Machine-learning estimates for known or invented materials (not first-principles results):

- Hf3N (11-23) surface (space group R-3c): an ML model of the study of adsorption in HSE06+D4 (starting from r²SCAN's structures) Cl* adsorption energy ΔE_ads (hybrid DFT, HSE06+D4) -3.33 eV